These calculated values have been blurred a little, so none is exact.

For the Li interstitial at the interface between GaP and the Si(001) substrate (areal density 1.69 × 10¹⁴ cm⁻²), we find the approximate HSE06 interfacial segregation energy relative to bulk GaP to be about -0.3 eV.
This section concerns B in place of Ge or Si at the interface of Ge on Si0.25Ge0.75(001) (1.59×10¹⁴ per cm²) (remark: the alloy is an ordered stand-in), whose interfacial segregation energy relative to bulk Si$_{0.25}$Ge$_{0.75}$ in approximate HSE06 is about -0.1 eV.
Modelling zinc occupying germanium or silicon sites at the interface of silicon grown on (001)-oriented Si$_{0.75}$Ge$_{0.25}$ (areal density 1.66 × 10¹⁴ cm⁻²) (remark: the alloy is an ordered stand-in) with approximate HSE06, one finds that the dopant segregation energy (interface minus Si bulk) is about -0.39 eV.
System: Sn substituting for Ge or Si at the Si$_{0.5}$Ge$_{0.5}$/Si(001) heterointerface (areal density 1.69 × 10¹⁴ cm⁻²) (remark: the alloy is an ordered stand-in); functional: approximate r2SCAN; interfacial segregation energy relative to bulk Si$_{0.5}$Ge$_{0.5}$: -0.07 eV.
In this work, the dopant segregation energy (interface minus Si bulk) for Pb in place of Si at the interface of GaP on Si(001) (0.84×10¹⁴ per cm²) at the approximate r2SCAN level is 0.0 eV.
For the interfacial segregation energy relative to bulk Si$_{0.75}$Ge$_{0.25}$ of Al substituting for Ge or Si at the Si$_{0.75}$Ge$_{0.25}$/Si(001) heterointerface (areal density 1.69 × 10¹⁴ cm⁻²) (remark: the alloy is an ordered stand-in), approximate HSE06 yields 0.0 eV.
Evaluating the dopant segregation energy (interface minus Si bulk) for Ga substituting for Ge or Si at the Si$_{0.5}$Ge$_{0.5}$/Si(111) heterointerface (areal density 0.65 × 10¹⁴ cm⁻²) (remark: the alloy is an ordered stand-in) with approximate r2SCAN gives about -0.3 eV.
Here the interfacial segregation energy relative to bulk Si$_{0.5}$Ge$_{0.5}$ for Be substituting for Ge or Si at the Si$_{0.5}$Ge$_{0.5}$/Si(111) heterointerface (areal density 1.95 × 10¹⁴ cm⁻²) (remark: the alloy is an ordered stand-in) is given by approximate HSE06 as about 0.10 eV.
The interfacial segregation energy relative to bulk GaP that approximate HSE06 assigns to the Cu interstitial at the interface between GaP and the Si(001) substrate (areal density 1.69 × 10¹⁴ cm⁻²) is -0.73 eV.
Evaluating the interfacial segregation energy relative to bulk In$_{0.5}$Ga$_{0.5}$As for P in place of As at the interface of In0.5Al0.5As on In0.5Ga0.5As(001) (0.72×10¹⁴ per cm²) with approximate r2SCAN gives -0.08 eV.
If you need the interfacial segregation energy relative to bulk AlN for C in place of N at the interface of AlN on GaN(0001) (2.85×10¹⁴ per cm²), approximate HSE06 gives -0.95 eV.
Modelling Al substituting for Ge or Si at the Si$_{0.75}$Ge$_{0.25}$/Si(110) heterointerface (areal density 0.6 × 10¹⁴ cm⁻²) (remark: the alloy is an ordered stand-in) with approximate r2SCAN, one finds that the dopant segregation energy (interface minus Si bulk) is -0.14 eV.
For Sb_As at the AlAs/GaAs(001) interface (areal density 1.56 × 10¹⁴ cm⁻²), the interfacial segregation energy relative to bulk AlAs at the approximate r2SCAN level of theory is -0.30 eV.
